# Machine-learning estimates for possibly hypothetical materials (not simulated directly)

* rock salt-type hafnium nitride (001) covered by nickel monoaluminide (110): ML-r2SCAN+rVV10 (remark: this method failed a lab check) ideal work of separation (W_sep) 2.70 J/m²
* LaW2Al2B (P4/mmm): ML-DFT (r2SCAN) bulk resistivity at room temperature 42.6 μΩ-cm